Provenance: each value below was estimated by a machine-learned model emulating the named method, and none was calculated or measured. Some random noise has been added.

The surrogate r2SCAN+rVV10 data give the relaxed interfacial work of separation for the Pd(111)/MoO2(100) (tugarinovite structure) boundary decorated with H at 9.7 atoms per nm² (remark: this method has passed no lab check, and failed one on pairs that react) as 1.2 J/m².
We consider an interface holding 14.3 atoms/nm² of O between Rh(001) and corundum-type Ga2O3(11-20) (remark: this method failed a lab check: a work of adhesion's change between two substrates), for which the surrogate r2SCAN+rVV10 work of separation after relaxation is 0.31 J/m².
Note that the surrogate r2SCAN work of separation for Al3Sc(111) in contact with rutile-type IrO2(100) across an interface containing F at an areal density of 10.6 nm^-2 (remark: not checked against measurements) is about 4.4 J/m².
The predicted relaxed interfacial work of separation for Pd(111) in contact with S-ended 211 MAX-type Ti2SC(0001) across an interface containing 3.2 atoms of Cr per square nanometre (remark: this method has passed no lab check, and failed one on pairs that react), using surrogate r2SCAN+rVV10, is 2.74 J/m².
The relaxed work of adhesion for the Cr(110)/NbO(110) (niobium monoxide structure) boundary decorated with H at 13.3 atoms per nm² (remark: not checked against measurements), according to surrogate r2SCAN, is about 2.7 J/m2.
Evaluating the relaxed adhesion energy (work per area to split the interface, minimized over which surface keeps the impurity) for Pd(001) on rutile-type TiO2(110) with Ti at a coverage of 3/4 ML between them (remark: not checked against measurements) with surrogate r2SCAN gives about 3.5 J/m2.
Surrogate r2SCAN puts the relaxed film-substrate work of separation for the Ni(001)/rutile-type TiO2(110) interface after the addition of H at 11.8 atoms per nm² (remark: not checked against measurements) at 0.5 J/m².
For a system consisting of a layer of In(101) on a substrate of HfSiO4(101) (zircon structure) with a sheet density of 1.0e15 Cl atoms per cm² sandwiched between them (remark: this method failed a lab check: a work of adhesion's change between two substrates), the surrogate r2SCAN+rVV10 relaxed work of adhesion is 0.95 J/m².
Estimated work of separation (relaxed separated slabs minus the joined interface, per unit area, with the impurity on its preferred side) for the Pt3Sn(111)/O-ended PdCoO2(0001) (delafossite structure) stack with S at an areal density of 11.2 nm^-2 between the layers (remark: not checked against measurements) (surrogate r2SCAN): 0.1 J/m².
With the surrogate r2SCAN functional, the relaxed work of adhesion for a film of Au(001) on monoclinic tungsten trioxide-type WO3(001) with 1.08 ML of Cr at the interface (remark: not checked against measurements) works out to about 1.3 J/m2.
Modelling the Cr(110)/rock salt-type VN(110) stack with an amount of S equivalent to 0.08 ML between the layers (remark: this method has passed no lab check, and failed one on pairs that react) with surrogate r2SCAN+rVV10, one finds that the work of separation after relaxation is 3.5 J/m².
Estimated interfacial work of separation (both surfaces relaxed, impurity retained by the one that binds it more strongly) for K(110) on Ta-ended TaN(0001) (tungsten carbide structure) with O at a coverage of 2.17 ML trapped beneath the film (remark: this method has passed no lab check, and failed one on pairs that react) (surrogate r2SCAN+rVV10): 1.1 J/m².
With surrogate r2SCAN+rVV10, the relaxed separation work (lower of the values for leaving the impurity on the film or on the substrate) for the Ga(010)/WSi2(101) (molybdenum disilicide structure) boundary decorated with H at 9.9 atoms per nm² (remark: this method has passed no lab check, and failed one on pairs that react) is 1.3 J/m².
The surrogate r2SCAN+rVV10 prediction for the relaxed work of separation (impurity left on the energetically preferred surface) of V(110)/V-ended SrVO3(001) (cubic perovskite structure) with Ti at 10.3 atoms per nm² between film and substrate (remark: this method has passed no lab check, and failed one on pairs that react) is about 4.3 J/m².
The surrogate r2SCAN+rVV10 prediction for the separation energy per unit area (after relaxation, impurity kept on the side that minimizes the energy) of a layer of Pd(111) on a substrate of α-cristobalite-type SiO2(101) with O at an areal density of 9.8 nm^-2 sandwiched between them (remark: this method failed a lab check: a work of adhesion's change between two substrates) is 0.4 J/m2.
Going by surrogate r2SCAN+rVV10, the relaxed adhesion energy (work per area to split the interface, minimized over which surface keeps the impurity) for the interface between Ir(111) and VN(001) (rock salt structure) containing Mn at 9.8 atoms per nm² (remark: this method has passed no lab check, and failed one on pairs that react) should be 4.18 J/m2.
